Machine-learning estimates, not calculations

compound, symmetry, case, functional, remark, result
zinc-blende SiGe, -, "S_Si-Sr_Si pair, an ordered alloy", ML-predicted HSE06, shallow levels aren't counted, ε(+2/+1) measured down from the conduction band edge 1.05 eV
HfZrO4, Pc, "Li_Hf substitutional defect directly beside the Hf monovacancy, an ordered alloy", estimated HSE06, shallow levels aren't counted, 0/-1 thermodynamic level below the CBM 4.46 eV